A fitted model's guesses for real and hypothetical materials:

Within ML-r2SCAN, a GdSi contact to In2AsP(110) is found to have an interfacial energy of -0.45 J m-2.